Estimated by a model fitted to DFT

| Formula | Space group | Case | Functional | Result |
|---|---|---|---|---|
| w-AlN | - | Mg at an Al site next to Mn on the Al site | estimated HSE06 | pair binding energy (Mg_Al(-1) + Mn_Al(+1) → Mg_Al–Mn_Al(0)) 0.68 eV |
| β-Ga2O3 | - | Ti replacing a Ga atom beside Mo on the Ga site | ML-predicted HSE06 | E_B (neutral) 0.05 eV |
| hafnon (HfSiO4) | - | Sn_Si-Y_Si pair | estimated HSE06 | binding energy (positive if they attract) (Fermi level at the conduction band's bottom) -2.32 eV |
| wurtzite GaN | P63mc | Si on the N sublattice immediately neighbouring one B atom in place of a host Ga atom | surrogate HSE06 | pair binding energy at total charge -1 1 eV |
| α-Al2O3 | - | substitutional P on the O site adjacent to a single S atom replacing O | surrogate HSE06 | complex binding energy with E_F at the valence band's top -2.16 eV |
| polar orthorhombic HfO2 | Pca21 | carbon in place of one oxygen atom paired with a potassium atom at an interstitial site | estimated HSE06 | complex binding energy, C_O(+2) + K_i(+1) → C_O–K_i(+3) 0.1 eV |
| bixbyite In2O3 | Ia-3 | C in place of one In atom next to a Ge atom occupying an In site | estimated HSE06 | binding energy with pair and constituents neutral 0.37 eV |
| β-Si3N4 | - | nearest-neighbor pair of interstitial manganese and yttrium in place of one silicon atom | ML-predicted HSE06 | binding energy (attraction positive) for Y_Si(-1) + Mn_i(+1) → Y_Si–Mn_i(0) 1.1 eV |
| cuprite (Cu2O) | - | Mg on the Cu site next to a Mo_Cu substitution | estimated HSE06 | E_B (neutral) 0.49 eV |
| rhombohedral perovskite LaAlO3 | - | tungsten atom occupying an aluminum site beside substitutional fluorine on the oxygen sublattice | ML-estimated HSE06 | binding energy with pair and constituents neutral 0.73 eV |
| zircon, ZrSiO4 | - | complex of substitutional W on the Zr sublattice and interstitial Si | ML-estimated HSE06 | binding energy when E_F lies at mid-gap 0.83 eV |
| silicon | - | H_i-Li_i complex | surrogate HSE06 | equilibrium binding energy at mid-gap 0.64 eV |
| diamond (carbon) | - | defect pair of substitutional silver and interstitial vanadium | ML-estimated HSE06 | binding energy (positive if bound) for (Ag_C-vanadium_i)^{0} from Ag_C^{-} + vanadium_i^{+} 5.11 eV |
| sinoite (Si2N2O) | - | F_O-Cl_i complex | surrogate HSE06 | complex binding energy with E_F at the valence band's top -0.34 eV |
| rutile GeO2 | P42/mnm | Ca on Ge's site next to Li on Ge's site | ML-predicted HSE06 | complex binding energy for total charge -2 1.42 eV |
| ceria (CeO2) | Fm-3m | nearest-neighbour pair of Li on the Ce sublattice and interstitial Co | surrogate HSE06 | pair binding energy (Li_Ce(-3) + Co_i(+1) → Li_Ce–Co_i(-2)) 1.6 eV |
| tungstenite (WS2) | P63/mmc | Ag atom occupying a W site paired with Mo replacing a W atom | ML-HSE06 | charge-conserving binding energy for Ag_W(-1) + Mo_W(0) → Ag_W–Mo_W(-1) 0 eV |
| monoclinic ZrO2 | - | 1NN complex of a single Al atom replacing Zr with substitutional W on the Zr site | surrogate HSE06 | defect-pair binding energy for Al_Zr(-1) + W_Zr(+2) → Al_Zr–W_Zr(+1) 0.74 eV |
| α-quartz SiO2 | - | F_O-K_i pair | ML-predicted HSE06 | binding energy (positive if they attract) (Fermi level at the conduction band's bottom) 0 eV |
| InGaZnO4 | P2/m | K on Ga's site next to interstitial O, an ordered alloy | estimated HSE06 | binding energy with pair and constituents neutral 1.09 eV |
| antiferrodistortive SrTiO3 | - | substitutional N on the O sublattice beside C substituting for Ti | estimated HSE06 | Fermi-level-dependent binding energy at the conduction band's bottom 0.47 eV |
| zinc-blende GaAs | - | nearest-neighbour pair of substitutional In on the Ga site and a single Ta atom replacing Ga | ML-HSE06 | binding energy evaluated at the conduction band's bottom 0.06 eV |
| rock-salt MgO | - | Li atom at an interstitial site beside C replacing an O atom | ML-predicted HSE06 | fixed-charge binding energy for C_O(-2) + Li_i(+1) → C_O–Li_i(-1) 1.6 eV |
| bulk 2H-MoS2 | - | empty Mo lattice site directly beside the Sb-on-Mo substitution | surrogate HSE06 | binding energy (positive if they attract) (Sb_Mo(-1) + v_Mo(-2) → Sb_Mo–v_Mo(-3)) -0.37 eV |